| compound | method | remark | valence offset (film less substrate) [eV] |
|---|---|---|---|
| Cmce LaOS(201) on F-43m GaAs(110) | ML-r2SCAN+rVV10 with HSE06 band edges | - | -0.53 |
| Pmc21 ScAlN2(010) [wurtzite (10-10)] on I4/mcm Ba3SiO5(110) | ML-r2SCAN+rVV10 with HSE06 band edges | - | 1.20 |
| I-4 ZnIn2Te4(100) on Fm-3m RbI(100) | ML-r2SCAN+rVV10 with HSE06 band edges | - | 0.15 |
| cubic BP(110)/rhombohedral Al2O3(0001) | ML-r2SCAN+rVV10 with HSE06 band edges | - | 2.00 |
| P63mc AlN(11-20) on R-3m B(01-12) | ML-r2SCAN+rVV10 with HSE06 band edges | - | -3.00 |
| cubic SrTiO3(110)/trigonal HfS2(0001) | ML-r2SCAN+rVV10 with HSE06 band edges | - | -0.30 |
| cubic Mg2Sn(110)/tetragonal InGaP2(100) [zincblende (110)] | ML-r2SCAN+rVV10 with HSE06 band edges | - | 1.03 |
| β-Zr2N2S(0001)/BaTi3O7(100) (P2_1/m) | ML-r2SCAN+rVV10 with HSE06 band edges | - | 2.35 |
| Fm-3m SrF2(110) on Pm-3m BaSnO3(100), fit 2 | ML-r2SCAN+rVV10 with HSE06 band edges | - | -2.78 |
| Pnnm FeAs2(010) on I4/mmm BaO2(001) | ML-r2SCAN+rVV10 with HSE06 band edges | - | 0.33 |
| Pnma MoO3(100) on P-3m1 ZrSe2(0001) | ML-r2SCAN+rVV10 with HSE06 band edges | - | -2.82 |
| P-4m2 AlInP2(100) [zincblende (110)] on P21/m TiS3(10-1) | ML-r2SCAN+rVV10 with HSE06 band edges | - | -0.20 |
| Ibam SiS2(110) on Pn-3m Cu2O(110), fit 2 | ML-r2SCAN+rVV10 with HSE06 band edges | - | -2.53 |
| cubic InAs(110)/zincblende MgTe(110) | ML-r2SCAN+rVV10 with HSE06 band edges | - | 0.97 |
| rhombohedral AlF3(10-14)/monoclinic MgMoO4(110) | ML-r2SCAN+rVV10 with HSE06 band edges | - | -3.31 |
| R-3m CaGa2As2(10-14) on Fddd SrN6(011) | ML-r2SCAN+rVV10 with HSE06 band edges | - | 4.20 |
| tetragonal KAlF4(001)/rhombohedral BaSiF6(10-10) | ML-r2SCAN+rVV10 with HSE06 band edges | - | 1.52 |
| cubic GaAs(110)/cubic BaSnO3(100) | ML-r2SCAN+rVV10 with HSE06 band edges | - | 2.37 |
| cubic KCl(100)/hexagonal MoTe2(0001), fit 2 | ML-r2SCAN+rVV10 with HSE06 band edges | - | -2.26 |
| rhombohedral RbLaO2(10-14)/PrHoS3(001) (Pnma) | ML-r2SCAN+rVV10 with HSE06 band edges | 4f levels left out | -1.41 |
| trigonal Mg3Nb6O11(01-12)/cubic BaSnO3(100) | ML-r2SCAN+rVV10 with HSE06 band edges | - | 2.95 |
| tetragonal SrHBr(001)/orthorhombic ScAlN2(010) [wurtzite (10-10)] | ML-r2SCAN+rVV10 with HSE06 band edges | - | -2.56 |
| P4/nmm BiOF(001) on Pnnm FeP2(101) | ML-r2SCAN+rVV10 with HSE06 band edges | - | -2.79 |
| rhombohedral SrNiF6(11-20)/tetragonal MgH2(100), fit 2 | ML-r2SCAN+rVV10 with HSE06 band edges | - | -1.97 |
| tetragonal CaMoO4(001)/rhombohedral BaTiF6(10-10) | ML-r2SCAN+rVV10 with HSE06 band edges | - | 2.29 |
| tetragonal KN3(100)/trigonal Si3N4(10-10) | ML-r2SCAN+rVV10 with HSE06 band edges | - | -0.47 |
| orthorhombic MgGeN2(010)/cubic HfO2(110) | ML-r2SCAN+rVV10 with HSE06 band edges | - | 1.36 |
| monoclinic AlNbO4(001)/orthorhombic SrGd2O4(100) | ML-r2SCAN+rVV10 with HSE06 band edges | 4f levels left out | -1.75 |
| hexagonal TlInS2(10-10)/monoclinic Y2MoO6(010) | ML-r2SCAN+rVV10 with HSE06 band edges | - | 2.36 |
| hexagonal MoS2(0001)/tetragonal CaHI(001) | ML-r2SCAN+rVV10 with HSE06 band edges | - | 0.96 |
| cubic MgS(100)/β-TeO3(0001) | ML-r2SCAN+rVV10 with HSE06 band edges | - | 1.77 |
| rhombohedral CuInO2(01-12)/trigonal GeO2(10-11) | ML-r2SCAN+rVV10 with HSE06 band edges | - | 3.17 |